Rough figures, taken from calculations and perturbed at random.

Checked the approximate r2SCAN with HSE06 band edges hole barrier for 3C-SiC(001) contacted by Nb2Se (remark: this method failed its lab check) and got about 1.85 eV.
For the hole barrier for BAs(001) contacted by CuAl (remark: this method failed its lab check), the approximate r2SCAN with HSE06 band edges value is about 0.50 eV.
Approximate r2SCAN+rVV10 with HSE06 band edges | a TiSi2(021) (Cmcm) contact on orthorhombic perovskite LaCrO3(001) (remark: this method failed a lab check: a barrier's change between two metals on one substrate) | hole barrier | 2.73 eV
Based on approximate r2SCAN+rVV10 with HSE06 band edges, the hole barrier for a cubic Cu3Au(110) contact on monoclinic HfS3(001) (remark: this method failed a lab check: a barrier's change between two metals on one substrate) is estimated at 1.48 eV.
In approximate r2SCAN with HSE06 band edges, the hole barrier associated with In2AsP(110) contacted by GdSi (remark: this method failed a lab check: a barrier's change between two contacts on one III–V crystal; this method failed a lab check: a barrier's change between two nitrides or other such compounds on Si or Ge; 4f levels left out) is 0.8 eV.
Note that the approximate r2SCAN+rVV10 with HSE06 band edges hole barrier for a rhombohedral PdCoO2(01-12) contact on monoclinic Y2GeO5(10-1) (remark: this method failed a lab check: a barrier's change between two metals on one substrate) is 3.56 eV.
The short answer is that the approximate r2SCAN with HSE06 band edges hole barrier for GaN(10-10) contacted by HfC (remark: this method failed its lab check) is about 2.26 eV.
The hole barrier that approximate r2SCAN with HSE06 band edges assigns to AlGaN2(000-1) contacted by CaSi (remark: this method failed its lab check) is about 2.14 eV.
Approximate r2SCAN with hybrid band edges puts the hole barrier for amorphous Si2Y2O7 on InGaAs2 (remark: a learned potential made the glass; this method failed its lab check) at about 3.3 eV.
In this work, the hole barrier for a Cr(100) contact to 1L-GaSe (remark: the sheet didn't stay whole; this method failed a lab check: a barrier's change between two contacts, against spectra) at the approximate r2SCAN+rVV10 with HSE06 band edges level is 1.18 eV.
Estimated hole barrier for Zr2Si on Si(111), with segregated Pd (remark: this method failed its lab check) (approximate r2SCAN with HSE06 band edges): about 0.85 eV.
Estimated hole barrier for a rutile-type IrO2(100) contact on cubic antiperovskite Sr3BiN(110) (remark: this method failed a lab check: a barrier's change between two metals on one substrate) (approximate r2SCAN+rVV10 with HSE06 band edges): about 0.0 eV.
Checked the approximate r2SCAN+rVV10 with HSE06 band edges hole barrier for a cubic Ir(100) contact on cubic ZnTe(100) (remark: this method failed a lab check: a barrier's change between two metals on one substrate) and got 0.27 eV.
Within approximate r2SCAN+rVV10 with HSE06 band edges, the hole barrier for a monoclinic ZrTe3(001) contact on tetragonal Ba2CaWO6(110) (remark: this method failed a lab check: a barrier's change between two metals on one substrate) comes to 2.04 eV.
The hole barrier obtained with approximate r2SCAN with HSE06 band edges for InGaAs2(001) contacted by NiSb (remark: this method failed a lab check: a barrier's change between two contacts on one III–V crystal; this method failed a lab check: a barrier's change between two nitrides or other such compounds on Si or Ge) is 0.45 eV.
The hole barrier obtained with approximate r2SCAN+rVV10 with HSE06 band edges for a MAX-phase Zr2InN(0001) contact on trigonal GaAsO4(0001) (remark: this method failed a lab check: a barrier's change between two metals on one substrate) is 4.64 eV.
Property: hole barrier; system: a full-Heusler Co2MnAl(111) contact on tetragonal La2O2Te(101) (remark: this method failed a lab check: a barrier's change between two metals on one substrate); approximate r2SCAN+rVV10 with HSE06 band edges value: about 1.15 eV.
